{"formula": "Sc3NiRh2Sn3", "sg": "P-62m", "xc": "ML-HSE06", "predicted electronic band gap [eV]": 0.00}
{"formula": "C2H12Br4HgN6", "sg": "C2/c", "xc": "ML-DD-r2SCANH with spin-orbit coupling", "predicted electronic band gap [eV]": 5.24}
{"formula": "Cu2CdSiTe3Se", "sg": "Cm", "xc": "ML-r2SCAN+rVV10", "elastic shear modulus [GPa]": 23.8}
{"formula": "1L ZrSe3 on a MoSi2(110) electrode", "xc": "ML-r2SCAN+rVV10", "ideal work of separation (unrelaxed) [J/m²]": 1.48}
{"formula": "CaZrGePb2O9", "sg": "Pmm2", "xc": "ML-r2SCAN", "direction-averaged coefficient of linear thermal expansion (CLTE) at 300 K [ppm/°C]": 6.9}
{"formula": "Al3Zn deposited on HfO2", "xc": "ML-r2SCAN", "remark": "a learned potential made the glass; this method failed a lab check", "metal gate effective work function [eV]": 3.46}
{"formula": "KBS2", "sg": "R-3c", "xc": "ML-r2SCAN+rVV10", "bulk modulus B0 [GPa]": 19.2}
{"formula": "1L GaSe on a HfSiS electrode", "xc": "ML-r2SCAN+rVV10 with HSE06 band edges", "remark": "this method failed a lab check", "barrier height ΦBn [eV]": 1.40}
{"formula": "SrReN3", "sg": "Cc", "xc": "ML-r2SCAN", "ΔHf [eV atom⁻¹]": -0.60}
{"formula": "Na4CoO3", "sg": "Cc", "xc": "ML-HSE06", "predicted electronic band gap [eV]": 2.72}
{"formula": "Al3Sc(111) on HfO2(101) (tetragonal zirconia structure)", "xc": "ML-r2SCAN+rVV10", "remark": "this method failed a lab check", "interfacial cleavage energy [J/m²]": 1.17}
{"formula": "BaZn2As2", "sg": "P-3m1", "case": "antisite Ba on the Zn sublattice, in the growth that favours it most", "xc": "ML-r2SCAN with HSE06 band edges", "remark": "further charges may be stable", "midgap formation energy [eV]": 2.57}